* ZnTe(001) covered by Sr5Ge3: ML-r2SCAN interfacial energy per unit area (γ_int) -1.30 J/m²
* K8Bi2Te [No. 71]: ML-r2SCAN+rVV10 mh 2.59 mₑ
* 1L MoSi2N4/Ag(100): ML-r2SCAN+rVV10 with HSE06 band edges (remark: this method failed a lab check) electron Schottky barrier 0.09 eV
* Ba2FeNi [No. 1]: ML-r2SCAN plasma energy 1.53 eV
* CdS/In0.75Al0.25As0.375P0.625 on InP(001): ML-HSE06 with spin–orbit coupling (remark: this method failed a lab check) Ec(In0.75Al0.25As0.375P0.625) - Ec(CdS) 0.40 eV
* Ta2Ti8V3Os3 [No. 194]: ML-LDA shear modulus of elasticity 66 GPa
* Zn3In2Se6 in bilayer form: ML-r2SCAN+rVV10 (remark: this method failed a lab check) reversible work of separation per unit interface area 0.352 J/m²
* Ga2SnTe [No. 115], (112) face: ML-r2SCAN ionization energy 4.63 eV
* Li12CuSiPd2 [No. 8]: ML-r2SCAN estimated band-gap energy 0.00 eV
* K4HfSe4 [No. 137], neutral vacant Se site (Va_Se), Se-rich conditions: ML-r2SCAN+rVV10 E_form 4.60 eV
* Si(001) covered by Hf2Au, with Sb segregation: ML-r2SCAN interfacial energy per unit area (γ_int) 0.60 J/m²
* Cu3PdPb2Se6 [No. 12]: ML-r2SCAN plasma energy 2.50 eV
* LaZr2N4 [Pnma], (001) surface: ML-r2SCAN surface energy γ 1.03 J/m²
* double perovskite La2NiOsO6, (11-1) face: ML-r2SCAN+U surface energy γ 1.31 J/m²
* junction between Ga0.6875In0.3125As and Ge0.875Si0.125, strained to In0.1875Al0.8125P (001): ML-HSE06 with spin–orbit coupling (remark: this method failed a lab check) Ev(In0.3125Ga0.6875As) - Ev(Si0.125Ge0.875) -0.35 eV
* PtGa2 on InAlP2(110): ML-r2SCAN interfacial energy per unit area (γ_int) 0.77 J/m²
* 1L antimonene/TiC(100): ML-r2SCAN+rVV10 with HSE06 band edges (remark: this method failed a lab check) electron Schottky barrier 0.86 eV
* YMgNi2Rh8 [No. 123]: ML-r2SCAN estimated band-gap energy 0.00 eV
* monolayer h-BN on In(001): ML-r2SCAN+rVV10 with HSE06 band edges (remark: this method failed a lab check) electron Schottky barrier 2.61 eV
* Ni2Al3 [No. 164]: ML-r2SCAN electrical resistivity at 300 K 5.1 μΩ cm
* LaCrOS2 [No. 62]: ML-r2SCANh total (electronic + ionic) dielectric constant 16.7
* Hf10H8Br2O8 [No. 14]: ML-HSE06 estimated band-gap energy 0.00 eV
* Hf0.48Si0.3Ta0.22O2.11 glass: ML-r2SCAN+rVV10 (remark: a learned potential made the glass) formation energy -3.30 eV atom⁻¹
* bilayer TaNi2Te2: ML-r2SCAN+rVV10 (remark: this method failed a lab check) reversible work of separation per unit interface area 0.371 J/m²
* Ti0.46Al0.34Si0.2O1.83 glass: ML-r2SCAN (remark: a learned potential made the glass) formation energy -3.01 eV atom⁻¹
* SrIn2S4 [No. 66]: ML-HSE06 estimated band-gap energy 3.29 eV
* Rb2K3PuO6 [No. 12]: ML-r2SCAN+U mh 6.2 mₑ
* BeGeP2 [No. 122], vacant P site (Va_P), at the chemical potential limit most favorable to the defect: ML-r2SCAN with HSE06 band edges (remark: further charges may be stable) ΔHf (EF = E_VBM + Eg/2) 2.17 eV
* MgAs2O6 [No. 162]: ML-HSE06 estimated band-gap energy 5.36 eV
* Cu2ZnO2 [No. 139], Al substitutional on Cu (Al_Cu): an ML model of the study of a defect (r2SCAN, against HSE06's band edges) (remark: further charges may be stable) ΔEf of the defect at midgap under optimal growth conditions for its formation 4.39 eV
* BaTb2Ir6 [No. 164], (10-13) face: ML-r2SCAN vacuum work function 3.17 eV
* Si0.04As0.22Sb0.06Te0.25Se0.43 glass: ML-r2SCAN+D3 (remark: a learned potential made the glass) estimated Eg (without band tails) 1.36 eV